Machine-learning estimates for possibly hypothetical materials:

ML-r2SCAN with HSE06's shift run on amorphous Si48Al31B21 oxide (remark: a learned potential made the glass; this method failed a lab check) finished: n at 633 nm = 1.50
ML-r2SCAN with HSE06's shift run on amorphous Si57Zn28Zr15 oxide (remark: a learned potential made the glass; this method failed a lab check) finished: n at 633 nm = 1.68
ML-r2SCAN with HSE06's shift run on amorphous As46In28Zn15Mg11 oxide (remark: a learned potential made the glass; this method failed a lab check) finished: n at 633 nm = 1.89
ML-r2SCAN with HSE06's shift run on amorphous Hf₀.₅₅Al₀.₄₅O₁.₃₅₈N₀.₂₇₈ (remark: a learned potential made the glass; this method failed a lab check) finished: n at 633 nm = 2.05